Learned estimates of DFT results for possibly hypothetical materials (not simulated directly).

- AlMgInSn2 (space group #119): ML-r²SCAN lowest plasmon 13 eV
- Sc2AsRhO6 (space group C2/c): ML-r²SCAN r2SCAN gap without the coupling 1.7 eV
- Ba6Rh2Au (space group #12): ML-r²SCAN elastic constant (C33) 23 GPa
- Lu4Al2NiPt2Se2 (space group #6): ML-r²SCAN least unscreened plasma energy over polarisations 1.5 eV
- CaAuNiSi2 (space group #119): ML-r²SCAN resistivity times mean free path 11 ×10⁻¹⁶ Ω m²
- CeHfCuN (space group #166): ML-r²SCAN states at Fermi level with spin-orbit coupling 0.7 per eV per atom
- KBaSbO4 (space group #107), at 300 K: ML-r²SCAN lattice thermal conductivity (c) 2.4 W/(m K)
- SrPd4In2Ga (space group #166): ML-r²SCAN lowest plasmon 11 eV
- Li2MoO4 (space group Fddd): ML-r²SCAN+SOC r2SCAN gap with the coupling 4.6 eV
- TaNbRhZn (space group #47): ML-r²SCAN reflectance (550 nm) 58 %
- A-site-ordered perovskite GdCu3Fe4O12: ML-r²SCAN+U vibrational free energy (600 K) -38 meV/atom
- RbNaCaCl4 (space group #11): ML-r²SCAN+SOC r2SCAN gap with the coupling 5.7 eV
- Sr3Cd6Fe8Pd6Pt7 (space group P4/mmm): ML-r²SCAN bulk over shear modulus 3.0
- Cr10SeS3 (space group P4mm): ML-r²SCAN+rVV10 longitudinal sound speed 4.5 km/s
- LaCo2Pt10Fe3 (space group #123): ML-r²SCAN largest atomic moment 3.4 μB
- MnAl2Fe4Si4Pt (space group I4/mmm): ML-r²SCAN interband ε2 (1 eV) 24